crystal	space group	system	functional	formation energy E_f [eV]
V2Ag12Bi12O29	P21/c	neutral oxygen monovacancy, O-rich	ML-hybrid DFT (HSE06)	2.25
InO	Pmmn	neutral In vacancy, In-rich	ML-r2SCAN+U	4.80
K7CN2	C2/m	neutral potassium monovacancy, K-rich	ML-DFT (r2SCAN)	0.94
CaMg5Ga6As10	I-4m2	neutral arsenic monovacancy, As-rich	ML-DFT (r2SCAN)	2.77
ScBa2Al	Fm-3m	neutral barium monovacancy, Ba-rich	ML-DFT (LDA)	0.99
Ac2YFe2O7	I4/mmm	neutral oxygen monovacancy, O-rich	ML-r2SCAN+U	4.83
Bi2In4Se9	P21/m	neutral Bi vacancy, Bi-rich	ML-r2SCAN+rVV10	2.61
SrZrIn6PdSe2	Immm	neutral indium monovacancy, In-rich	ML-DFT (r2SCAN)	0.57
Zn3BN3	P3	neutral nitrogen monovacancy, N-rich	ML-DFT (r2SCAN)	1.83
Hf2Ta2O9	C2/c	neutral Ta vacancy, Ta-rich	ML-DFT (r2SCAN)	15.55
ordered Ge0.5Si0.5As	P21/m	neutral silicon monovacancy, Si-rich	ML-DFT (r2SCAN)	2.05
RhAgSi2	P-3m1	neutral silicon monovacancy, Si-rich	ML-DFT (r2SCAN)	0.95